Estimates from a network trained on simulations for possibly hypothetical materials.

[ML-r2SCAN+rVV10] melt-quenched amorphous Al0.46B0.31Sr0.16Si0.07O1.455 (remark: a learned potential made the glass): density = 2.9 g/cm³